Crystal & Symmetry & Functional & E$_{coh}$ per atom [eV/atom] \\
\hline
PtHfAu & P-62m & ML-DFT-r2SCAN & 6.02 \\
Sr$_{2}$TeIrO$_{6}$ & P2$_{1}$/c, #14 & ML-DFT-r2SCAN & 4.86 \\
In$_{2}$Ag$_{3}$La$_{3}$ & P4/mmm, #123 & ML-DFT-r2SCAN & 3.53 \\
Tl$_{12}$As & I$\bar{4}$2m, #121 & ML-DFT-r2SCAN & 2.14 \\